Approximate values from a learned model for known or invented materials.

[ML-r²SCAN+rVV10 with HSE06 band edges] Hf(10-10)/1L-arsenene contact (remark: this method failed a lab check): electron injection barrier = 1.4 eV
[ML-r²SCAN+rVV10] amorphous La79Bi21 oxide (remark: a learned potential made the glass): energy of formation = -3.2 eV per atom
[ML-r2SCAN meta-GGA] RbRaNdTeO6 in No. 216, temperature: 300: isotope-pure κph at T = 300 K, averaged over directions (BTE, r2SCAN) = 3 W m-1 K-1
[ML-PBEsol with spin–orbit coupling] NaSc10Co4Ni2 in I4/mcm: ρ(300 K) = 119 uOhm cm
[ML-r²SCAN with hybrid band edges] Zr0.6Ga0.4O1.8/GaN (remark: a learned potential made the glass; this method failed a lab check): conduction band step from the semiconductor to the insulator = 1.4 eV
[an ML model of the study of adsorption in HSE06 (starting from r²SCAN's structures)] Ag2SnTeO6(11-23) slab in No. 148: energy of adsorption of H2O from the Heyd–Scuseria–Ernzerhof (HSE06) functional = -0.9 eV
[ML-r2SCAN meta-GGA] H7Si14C14O3 in P21/c: ε_inf = 4.2
[ML-PBE0] Sr4CdO5 in R-3m: static dielectric constant ε0 = 19
[ML-r²SCAN+rVV10] Ga5Ge3BiBS9 in No. 147: CBM effective mass = 0.6 m_e
[ML-r²SCAN+rVV10] Li4CdCl6 in No. 167 (remark: without LO-TO splitting): highest phonon wavenumber at q = 0 (without LO–TO splitting) = 353 cm-1
[ML-r2SCAN meta-GGA] crystalline IrW on amorphous HfSiO4 with 7 O/nm² between them (remark: a learned potential made the glass): work of separation W_sep without relaxation = 1.1 J/m^2
[ML-RPBE] TiP in I41md, (001) surface: CO adsorption energy using the revised PBE functional of Hammer, Hansen and Nørskov = -1.6 eV